Approximate values: calculated results with some random noise added.

In the approximate r2SCAN description of a Σ11(113) grain boundary in Cu with C in hole 1 and C for its roomy atom and P for its tight atom, in a 3-fold cell, the segregation energy per defect is -0.9 eV.
Q: What is the approximate r2SCAN (VASP, on a learned potential's structure, cutoff ev: 450, mesh ang: 32, semicore: True) segregation energy per defect for a Σ9(114) tungsten grain boundary with phosphorus in interstice 1 and carbon in interstice 3? A: -2.17 eV.
If approximate LDA (Quantum ESPRESSO, on a learned potential's structure, mesh ang: 48) is used for a Σ3(111) grain boundary in Rh with H in hole 1, the resulting segregation energy per defect is -0.14 eV.
For reference, the approximate HSE06 (Ansatz, on a learned potential's structure, coarse mesh) segregation energy per defect for the F-doped Rh Σ19(331) grain boundary (large-volume substitutional site) is -2.76 eV.
The predicted segregation energy per defect for a Σ9(114) grain boundary in W with B in hole 1, using approximate r2SCAN, is about -4.1 eV.
Approximate r2SCAN (Ansatz, relaxing) segregation energy per defect for a Σ5(310) grain boundary in molybdenum with carbon segregated to interstitial site 3: -2.1 eV.
System: a Σ5(210) grain boundary in iridium with phosphorus segregated to interstitial site 1; functional: approximate r2SCAN (Ansatz, on a learned potential's structure, mesh ang: 32); segregation energy per defect: -2.26 eV.
Density functional theory with approximate LDA (VASP, on a learned potential's structure, grain ang: 16, mesh ang: 48, relaxed ang: 10) puts the segregation energy per defect for the Σ11(113) Ir GB co-doped with H at the small-volume substitutional site and Si at interstitial position 1 at -0.25 eV.
Within approximate r2SCAN (Ansatz, on a learned potential's structure, coarse mesh), the segregation energy per defect for the C-decorated Σ3(112) boundary in Mo (interstitial position 2, 3× supercell) comes to about -1.8 eV.
The approximate HSE06 (Ansatz, on a learned potential's structure, mesh ang: 24) segregation energy per defect for Ru (213̄0) GB structure 2 with C_i at site 1 is about -1.45 eV.
Using approximate r2SCAN, we find that the segregation energy per defect for a Σ3 twist (110) grain boundary in Cu, second form, with its roomy atom taken out, in a 2-fold cell is about -0.38 eV.
Modelling a (101̄3) grain boundary in ruthenium with sulfur occupying interstitial position 1 with approximate r2SCAN (Ansatz, on a learned potential's structure, coarse mesh), one finds that the segregation energy per defect is about -0.99 eV.
Approximate LDA (VASP, on a learned potential's structure) | a Σ13(510) GB in W with S_i at site 3 and S_W at the tight site (×2 cell) | segregation energy per defect | about -1.73 eV
